Estimates, from a fitted model

# ML-estimated melting point [K]; ML-estimated highest optical phonon frequency [cm⁻¹]
LiBa$_{3}$I$_{7}$ = 900 170
Ni$_{2}$W = 1900 260
BaZnGeS$_{4}$ (Ama2) = 1400 440
CsLiO = 910 550
Co0.8Mn0.2 (Fm-3m) = 1700 280
SiH$_{2}$O$_{3}$ = 560 2800
SrTe$_{3}$ = 1100 150
Er3ScCr2O12 = 1900 900
Hf$_{3}$NiPd$_{9}$ = 1900 220
Ti$_{0.4}$Pr$_{0.6}$Co$_{1.97}$ = 1400 290
LaEu$_{3}$Cl$_{12}$ = 940 280
La$_{6}$S$_{8}$O$_{33}$ = 1200 1200
Sr$_{2}$As = 1600 170
Br$_{4}$OW (P$\bar{1}$) = 510 740
Te$_{4}$H$_{4}$Ni = 540 1700
F6FeK3 = 1100 520
NiW = 2000 250
Mg$_{2}$Nb$_{2}$O$_{7}$ (C2/m) = 1700 940
La$_{1.4}$Sr$_{0.6}$Sn$_{2.949}$ = 1500 180
Li$_{7}$Ba$_{2}$ = 530 300
Tm$_{5}$Ta$_{3}$O$_{15}$ = 2400 840
Tl$_{2}$Ge(AsSe$_{3}$)$_{2}$ = 640 280
KAl$_{2}$SbBr$_{12}$ = 450 390
potassium tetrasulfide (KS$_{2}$) = 630 520
Cr$_{2}$GeS$_{4}$ = 1300 390
fluorine (F) = 78 1100
ClK0.43Rb0.57 = 930 150
NbSCl$_{3}$ = 580 510
Cs$_{2}$Sn(AsS$_{3}$)$_{2}$ (P$\bar{3}$) = 800 390
Sc$_{26}$Fe$_{8}$Pb$_{9}$ = 1400 280
La6NiHg3Sb2O16 = 1500 710
InAgSe$_{6}$Br$_{2}$ = 680 270